Surrogate-model predictions for possibly hypothetical materials (not first-principles results)

compound; theory; remark; result
AgSbSe₃/Ca₀.₅Pb₀.₅Hf₀.₅Ge₀.₅O₃ interface on a (001) AgTaO₃ substrate; an ML model of a dielectric-dependent hybrid+SOC; this method failed a lab check; valence band lineup (AgSbSe₃ measured from Ca₀.₅Pb₀.₅Hf₀.₅Ge₀.₅O₃) -0.43 eV
β-Al1.5Ga0.5O3/β-Al0.75Ga1.25O3 on β-Ga2O3(010); an ML model of a dielectric-dependent hybrid+SOC; this method failed a lab check; valence band lineup (β-Al₁.₅Ga₀.₅O₃ measured from β-Al₀.₇₅Ga₁.₂₅O₃) -0.15 eV
YₓBi₁₋ₓScO₃ (x = 0.5)/BaSnO₃ interface on a (001) SrTiO₃ substrate; an ML model of a dielectric-dependent hybrid+SOC; this method failed a lab check; valence band lineup (Y₀.₅Bi₀.₅ScO₃ measured from BaSnO₃) 1.79 eV
LaGaₓSc₁₋ₓO₃ (x = 0.75)/CaHfO₃ interface on a (001) KTa₀.₇₅Nb₀.₂₅O₃ substrate; an ML model of a dielectric-dependent hybrid+SOC; this method failed a lab check; valence band lineup (LaGa₀.₇₅Sc₀.₂₅O₃ measured from CaHfO₃) 0.46 eV
NaTaₓSb₁₋ₓO₃ (x = 0.25)/PbSnO₃ interface on a (001) Ba₀.₅Sr₀.₅Hf₀.₂₅Sn₀.₇₅O₃ substrate; an ML model of a dielectric-dependent hybrid+SOC; this method failed a lab check; valence band lineup (NaTa₀.₂₅Sb₀.₇₅O₃ measured from PbSnO₃) -0.87 eV
β-Al0.75In0.25GaO3/β-Al1.25Ga0.75O3 on β-Al0.75Ga1.25O3(−201); an ML model of a dielectric-dependent hybrid+SOC; this method failed a lab check; valence band lineup (β-Al₀.₇₅In₀.₂₅GaO₃ measured from β-Al₁.₂₅Ga₀.₇₅O₃) 0.42 eV
β-Ga₂O₃/β-AlGaO₃ interface on a (2̄01) β-AlIn₀.₅Ga₀.₅O₃ substrate; an ML model of a dielectric-dependent hybrid+SOC; this method failed a lab check; valence band lineup (β-Ga₂O₃ measured from β-AlGaO₃) 0.16 eV
β-(AlₓGa₁₋ₓ)₂O₃ (x = 0.375)/β-(AlₓGa₁₋ₓ)₂O₃ (x = 0.75) interface on a (001) β-Ga₂O₃ substrate; an ML model of a dielectric-dependent hybrid+SOC; this method failed a lab check; valence band lineup (β-Al₀.₇₅Ga₁.₂₅O₃ measured from β-Al₁.₅Ga₀.₅O₃) 0.23 eV
K₀.₅Ag₀.₅Ta₀.₇₅Nb₀.₂₅O₃/AgNbO₃ interface on a (001) PbSnO₃ substrate; an ML model of a dielectric-dependent hybrid+SOC; this method failed a lab check; valence band lineup (K₀.₅Ag₀.₅Ta₀.₇₅Nb₀.₂₅O₃ measured from AgNbO₃) -0.50 eV
CaSnO₃/K₀.₅Ag₀.₅Ta₀.₇₅Sb₀.₂₅O₃ interface on a (001) KTaO₃ substrate; an ML model of a dielectric-dependent hybrid+SOC; this method failed a lab check; valence band lineup (CaSnO₃ measured from K₀.₅Ag₀.₅Ta₀.₇₅Sb₀.₂₅O₃) -0.69 eV
β-(InₓGa₁₋ₓ)₂O₃ (x = 0.125)/β-Al₁.₂₅In₀.₅Ga₀.₂₅O₃ interface on a (2̄01) β-Ga₂O₃ substrate; an ML model of a dielectric-dependent hybrid+SOC; this method failed a lab check; valence band lineup (β-In₀.₂₅Ga₁.₇₅O₃ measured from β-Al₁.₂₅In₀.₅Ga₀.₂₅O₃) 0.05 eV
PbTiO₃/NaTaₓNb₁₋ₓO₃ (x = 0.5) interface on a (001) Ba₀.₅Pb₀.₅HfO₃ substrate; an ML model of a dielectric-dependent hybrid+SOC; this method failed a lab check; valence band lineup (PbTiO₃ measured from NaTa₀.₅Nb₀.₅O₃) 0.81 eV
β-Ga2O3/β-In0.5Ga1.5O3 on β-AlGaO3(010); an ML model of a dielectric-dependent hybrid+SOC; this method failed a lab check; valence band lineup (β-Ga₂O₃ measured from β-In₀.₅Ga₁.₅O₃) -0.11 eV
NaNbO₃/SrSnO₃ interface on a (001) SrSn₀.₅Ti₀.₅O₃ substrate; an ML model of a dielectric-dependent hybrid+SOC; this method failed a lab check; valence band lineup (NaNbO₃ measured from SrSnO₃) 0.70 eV
SrTiO₃/BaₓCa₁₋ₓSnO₃ (x = 0.5) interface on a (001) LaGaO₃ substrate; an ML model of a dielectric-dependent hybrid+SOC; this method failed a lab check; valence band lineup (SrTiO₃ measured from Ba₀.₅Ca₀.₅SnO₃) 0.97 eV
β-(AlₓGa₁₋ₓ)₂O₃ (x = 0.375)/β-Al₁.₂₅In₀.₅Ga₀.₂₅O₃ interface on a (010) β-In₀.₂₅Ga₁.₇₅O₃ substrate; an ML model of a dielectric-dependent hybrid+SOC; this method failed a lab check; valence band lineup (β-Al₀.₇₅Ga₁.₂₅O₃ measured from β-Al₁.₂₅In₀.₅Ga₀.₂₅O₃) 0.20 eV
SrTiO₃/PbSnO₃ interface on a (001) KNb₀.₇₅Sb₀.₂₅O₃ substrate; an ML model of a dielectric-dependent hybrid+SOC; this method failed a lab check; valence band lineup (SrTiO₃ measured from PbSnO₃) -0.23 eV
PbHfO₃/PbZrₓGe₁₋ₓO₃ (x = 0.25) interface on a (001) LaInO₃ substrate; an ML model of a dielectric-dependent hybrid+SOC; this method failed a lab check; valence band lineup (PbHfO₃ measured from PbZr₀.₂₅Ge₀.₇₅O₃) 0.08 eV
AgTaO₃/CaZrₓGe₁₋ₓO₃ (x = 0.5) interface on a (001) AgNbO₃ substrate; an ML model of a dielectric-dependent hybrid+SOC; this method failed a lab check; valence band lineup (AgTaO₃ measured from CaZr₀.₅Ge₀.₅O₃) 1.07 eV
BaₓPb₁₋ₓTiO₃ (x = 0.5)/BaSnO₃ interface on a (001) LaScO₃ substrate; an ML model of a dielectric-dependent hybrid+SOC; this method failed a lab check; valence band lineup (Ba₀.₅Pb₀.₅TiO₃ measured from BaSnO₃) 1.30 eV
NaTaO3/PbZrO3 on NdScO3(001); an ML model of a dielectric-dependent hybrid+SOC; this method failed a lab check; valence band lineup (NaTaO₃ measured from PbZrO₃) -0.91 eV
PbTiO₃/Ba₀.₅Pb₀.₅Zr₀.₅Sn₀.₅O₃ interface on a (001) KTaO₃ substrate; an ML model of a dielectric-dependent hybrid+SOC; this method failed a lab check; valence band lineup (PbTiO₃ measured from Ba₀.₅Pb₀.₅Zr₀.₅Sn₀.₅O₃) 0.71 eV
La0.5Y0.5Al0.75Sc0.25O3/CaTiO3 on KTa0.75Sb0.25O3(001); an ML model of a dielectric-dependent hybrid+SOC; this method failed a lab check; valence band lineup (La₀.₅Y₀.₅Al₀.₇₅Sc₀.₂₅O₃ measured from CaTiO₃) -0.21 eV
PbTiO₃/SrZrO₃ interface on a (001) Sr₀.₅Pb₀.₅SnO₃ substrate; an ML model of a dielectric-dependent hybrid+SOC; this method failed a lab check; valence band lineup (PbTiO₃ measured from SrZrO₃) 1.53 eV